A fitted model's guesses for materials that may not exist (not calculations):

ML-r²SCAN gives a PtN/Al2O3 stack, interfacial oxygen 7 nm⁻² (remark: a learned potential made the glass) an ideal work of separation with unrelaxed surfaces of 2.28 J m-2.